Task: estimate the ML-DFT (r2SCAN) result for crystalline Pt in contact with a-SiO2 (remark: a learned potential made the glass; this method failed a lab check).
Answer: Φ_m,eff 5.38 eV

Task: estimate the ML-DFT (r2SCAN) result for BaMn in contact with a-Al2O3 (remark: a learned potential made the glass; this method failed a lab check).
Answer: Φ_m,eff 3.28 eV

Task: estimate the ML-DFT (r2SCAN) result for largely disordered La3Mg on amorphous HfO2 with 7 O/nm² between them (remark: a learned potential made the glass; this method failed a lab check).
Answer: Φ_m,eff 3.29 eV

Task: estimate the ML-DFT (r2SCAN) result for crystalline Zr3IrC4 in contact with a-ZrO2, interfacial oxygen 7 nm⁻² (remark: a learned potential made the glass; this method failed a lab check).
Answer: Φ_m,eff 3.89 eV